README: all listed values are machine-learned estimates of what the stated method would give and should not be cited as calculations or measurements. Some random noise has been added.

The predicted full dissociation energy (cost of separating the cluster into a vacancy and individual dopants, all neutral) for the Bi2V complex in silicon, using estimated HSE06 hybrid DFT, is 3.78 eV.
For the defect in diamond cubic Si (Fd-3m) made by adding one Mn atom in an interstitial position to a cluster of two P substituted next to a vacancy, the interstitial trapping energy (energy before capture minus energy after, neutral charge states throughout) at the estimated HSE06 hybrid DFT level of theory is 3.29 eV.
Method: estimated HSE06 hybrid DFT; property: sequential binding energy (energy with which the preformed neutral cluster holds one further neutral interstitial); structure: Mn at an interstitial site held at a monovacancy with four Be substituted in its first shell in diamond-cubic germanium (Fd-3m, no. 227); value: 1.73 eV.
The total association energy (energy released when the vacancy and all dopants come together, all species neutral) obtained with estimated HSE06 hybrid DFT for a vacant site bordered by one Sn and three P in substitutional positions in diamond-cubic germanium is 4.36 eV.
What does estimated HSE06 hybrid DFT give for the binding energy Eb (neutral pair from neutral constituents, energy cost of separating the pair) of a substitutional Li impurity at the Ge site neighboring a substitutional Br impurity at the Si site (Li_Ge–Br_Si) in zinc-blende Si0.5Ge0.5 (ordered alloy phase)? 3.7 eV.
If estimated HSE06 hybrid DFT is used for Ta at an interstitial site adjacent to Na at an interstitial site (Ta_i–Na_i) in zinc-blende SiGe (an ordered alloy), the resulting binding energy for neutral defects (energy released on pairing) is about 0.86 eV.
Using estimated HSE06 hybrid DFT, we find that the pairing energy for neutral pair from neutral constituents (positive = bound) for Be on Ge's site next to interstitial F in zinc-blende SiGe (F-43m, an ordered alloy) is 2.23 eV.
The binding energy (positive if they attract) (between neutral defects) obtained with estimated HSE06 hybrid DFT for the vacancy-Zr pair (V_Ge–Zr_i) in Ge is 2.42 eV.
Our estimated HSE06 hybrid DFT estimate of the association energy (positive means attraction) for neutral pair from neutral constituents for C replacing Ge paired with S in an interstitial position in zinc-blende Si0.5Ge0.5 (ordered mixed crystal) is about 0.89 eV.
For a dopant-vacancy complex of composition S2SiV in diamond-cubic germanium, the estimated HSE06 hybrid DFT total binding energy (energy released on assembling the neutral cluster from isolated neutral defects) is 4.4 eV.
Property: E_bind (energy cost of separating the pair) for neutral defects; system: a single vacancy complexed with a substitutional vanadium atom in Ge; estimated HSE06 hybrid DFT value: 2.4 eV.
For the complex formed when an interstitial Sc atom joins the dopant-decorated vacancy B3V in Si (remark: all defects neutral), the interstitial trapping energy at the estimated HSE06 hybrid DFT level of theory is about 4.66 eV.
When Li in an interstitial position next to Fe in an interstitial position in Ge (germanium) is treated with estimated HSE06 hybrid DFT, the pairing energy (positive = bound) for neutral defects is 0.8 eV.
The estimated HSE06 hybrid DFT pair binding energy (neutral defects, positive means attraction) for the gold-manganese pair (Au_{i}–Mn_{Ge}) in zincblende SiGe (an ordered alloy) is 1.1 eV.
Based on estimated HSE06 hybrid DFT, the pairing energy (neutral defects, positive if bound) for the Bi–N complex (Bi_Si–N_Si) in zinc-blende SiGe (F4̄3m, cubic, an ordered alloy) is estimated at 1.0 eV.
The predicted binding energy (> 0 is attractive) for neutral defects for the complex formed by Br incorporated on the Ge sublattice and a Li interstitial defect in zincblende SiGe (F-43m, atomically ordered alloy), using estimated HSE06 hybrid DFT, is 0.54 eV.
With the estimated HSE06 hybrid DFT functional, the binding energy (positive = bound) for neutral pair from neutral constituents for the complex formed by an interstitial Nb atom and an interstitial Ta atom in zinc-blende Si₀.₅Ge₀.₅ (ordered alloy phase) works out to 0.9 eV.
